formula  space group  case  method  remark  result
Ba2AcCe3Ge3  P-4m2  (001) surface  ML-RPBE  -  adsorption energy of H by RPBE -0.4 eV
thorium cobalt germanide ThCo2Ge2  I4/mmm, tetragonal  (103) facet  ML-DFT (r2SCAN)  -  work function 4.0 eV
ordered KNa0.5Li0.5S  Ibam, orthorhombic  -  ML-r2SCANh  without LO-TO splitting  highest zone-center phonon frequency 353 cm⁻¹
intermetallic AgLiBi (10-11) surface  P-62m, hexagonal  -  ML-r2SCAN+rVV10  -  surface energy 0.6 J/m²
magnesium indium gallium sulfide MgInGaS4  P321, trigonal  -  ML-G0W0 with spin-orbit coupling  -  estimated band gap 3.3 eV
PtIn2/AlGaN2(000-1) interface  -  -  ML-r2SCAN with HSE06 band edges  this method failed a lab check  electron barrier 2.9 eV
CaSi/4H-SiC(0001) interface  -  -  ML-DFT (r2SCAN)  -  interface energy 1.9 J/m²
amorphous Si–Al–Zr–O–N (26 at.% Si, 4.9 at.% Al, 3.8 at.% Zr, 62 at.% O and 3.3 at.% N)  -  -  ML-DFT (r2SCAN)  a learned potential made the glass  static dielectric constant 5.3
a-SiO2/a-HfO2 (oxide layer: 75% Ti + 25% Ca)  -  -  ML-DFT (r2SCAN)  a learned potential made the glass; this method failed a lab check; the HfO2 is largely crystalline  threshold shift -0.27 V
intermetallic BaMgIn (113) surface  P4/nmm, tetragonal  -  ML-DFT (r2SCAN)  -  surface energy 0.6 J/m²
Cd2BaWO6  Fm-3m  (210) surface, from the bulk band edges  ML-hybrid DFT (HSE06)  -  ionization potential 6.5 eV
ordered CoHf0.5Zr0.5 (20-1) surface  C2/m, monoclinic  -  ML-DFT (r2SCAN)  -  surface energy 2.0 J/m²
cesium zinc fluoride Cs4Zn3F10  I-42m, tetragonal  -  ML-DFT (r2SCAN)  -  shear modulus 18 GPa
Ce(111) deposited on VB(111)  -  -  ML-r2SCAN+rVV10  this method failed a lab check  work of separation 3.6 J/m²
TeSnP2 (301) surface  I-42d, tetragonal  -  ML-r2SCAN+rVV10  -  surface energy 0.4 J/m²
magnesium nickel rhodium nitride MgNi2RhN  P4/mmm, tetragonal  -  ML-DFT (r2SCAN)  -  shear modulus 73 GPa
Ti7GeC8  Fm-3m, cubic  migration of the carbon vacancy, path: the easiest  ML-r2SCAN on a learned potential's paths  -  migration barrier 3.4 eV
bismuth zinc sulfide Bi2ZnS4  Fd-3m, cubic  -  ML-QSGW  -  estimated band gap 1.6 eV
scandium chromium zirconium sulfide Sc2CrZrS6  R3, rhombohedral  -  ML-HSE06+D3  -  estimated band gap 0.7 eV
trigonal Sb2Te(0001)/hexagonal MoSe2(0001) stack  -  -  ML-r2SCAN+rVV10 with HSE06 band edges  this method failed a lab check  electron barrier 0.5 eV
lanthanum gallium molybdenum oxide La6Ga4Mo2O21  P3_221, trigonal  (10-10) facet  ML-DFT (r2SCAN)  -  ionization potential 6.4 eV
RhIr4Nb4Ti4N3 (10-1) surface  C2/m, monoclinic  -  ML-DFT (r2SCAN)  -  work function 3.9 eV
CuSbAsO6  P-31c, trigonal  -  ML-DFT (r2SCAN)  -  hole mass 3.2 m_e
MgRu2Te5  Pnnm  -  ML-r2SCAN+rVV10  -  estimated band gap 0.4 eV
InCdPSe  R3m, rhombohedral  phosphorus interstitial, optimal growth conditions for forming the defect  ML-r2SCAN+rVV10 with HSE06 band edges  further charges may be stable  formation energy with Fermi level in mid gap 2.5 eV
silver tantalum nitride AgTaN2  I-42d, tetragonal  -  ML-DFT (r2SCAN)  -  electronic permittivity 7.5
TaON  Pca2_1, orthorhombic  -  ML-DFT (r2SCAN)  -  bulk modulus 279 GPa
BaAg2SiSe2Te2  I-4  -  ML-r2SCAN+rVV10  -  shear modulus 14 GPa
calcium tin germanide Ca6Sn2Ge  P-62m, hexagonal  -  ML-DFT (r2SCAN)  without LO-TO splitting  highest zone-center phonon frequency 225 cm⁻¹
amorphous CoWB (atomic ratio Co:W:B = 80:7:13)  -  -  ML-DFT (r2SCAN)  a learned potential made the glass  density 9.7 g/cm³
samarium nickel molybdenum phosphide Sm3Ni6MoP8  I-43m, cubic  -  ML-DFT (r2SCAN)  -  resistivity at 300 K 79 μΩ cm
TlRb2AsO3  P2_13, cubic  -  ML-DFT (r2SCAN)  -  electronic permittivity by r2SCAN 3.5